{"formula": "monoclinic TaAs2 (20-1) grown on orthorhombic AlGaN2 (100) [wurtzite (11-20)]", "xc": "ML-r2SCAN+rVV10", "dipole-induced potential shift at the interface [eV]": 0.90}
{"formula": "C49 ZrSi2 (010) grown on rhombohedral ZnTiO3 (0001)", "xc": "ML-r2SCAN+rVV10", "dipole-induced potential shift at the interface [eV]": 0.22}
{"formula": "orthorhombic SrSnO3 (101) grown on zinc-blende ZnTe (110)", "xc": "ML-r2SCAN+rVV10", "dipole-induced potential shift at the interface [eV]": -0.85}
{"formula": "orthorhombic Nb2B3 (111) grown on tetragonal PbTiO3 (100)", "xc": "ML-r2SCAN+rVV10", "dipole-induced potential shift at the interface [eV]": 0.39}
{"formula": "hexagonal Zr (0001) grown on tetragonal Y2Ge2O7 (001)", "xc": "ML-r2SCAN+rVV10", "dipole-induced potential shift at the interface [eV]": 0.93}
{"formula": "hexagonal NbAu2 (10-10) grown on zinc-blende AlSb (110)", "xc": "ML-r2SCAN+rVV10", "dipole-induced potential shift at the interface [eV]": -0.32}
{"formula": "R-3m RbSmSe2(10-14) on I41/amd Mg2NF(001)", "xc": "ML-r2SCAN+rVV10", "dipole-induced potential shift at the interface [eV]": 0.31}
{"formula": "hexagonal WS2 (0001) grown on orthorhombic Gd3GaO6 (110)", "xc": "ML-r2SCAN+rVV10", "dipole-induced potential shift at the interface [eV]": 0.11}